Estimated by a model fitted to DFT

Compound; Functional; Remark; Result
AuSn(10-10) [P63/mmc]/Ti5Se4(110) [I4/m] interface; ML-predicted r²SCAN+rVV10; -; ideal work of separation (W_sep) 0.9 J m-2
Li(110) coating on Si-ended RuSi(111); ML-predicted r²SCAN+rVV10; this method has passed no lab check, and failed one on pairs that react; separation work 2.5 J m-2
RuAl(110) on LiGaO2(010) (β-NaFeO2 structure); ML-predicted r²SCAN+rVV10; this method failed a lab check: a work of adhesion's change between two substrates; separation work 1.9 J m-2
TaN(100) [Fm-3m]/PtSb(10-10) [P63/mmc] interface; ML-predicted r²SCAN+rVV10; -; ideal work of separation (W_sep) 1.3 J m-2